Learned estimates of DFT results for real and hypothetical materials:

AlGeO5Y (No. 55), neutral O vacancy, O-rich chemical potentials; ML-HSE06; E_form 4.9 eV
ReB2 contact on AlGaN2(10-10); ML-r²SCAN with HSE06 band edges (remark: this method failed a lab check); n-type barrier height 1.5 eV
magnesium germanide (Mg2Ge) (No. 129), (001) slab; ML-r2SCAN; surface formation energy 0.6 J/m2
hexagonal NbAu2(10-10) covered by tetragonal Ga2AsP(001) [zincblende (100)]; ML-r²SCAN+rVV10 (remark: this method failed a lab check); ideal work of separation 3.0 J/m2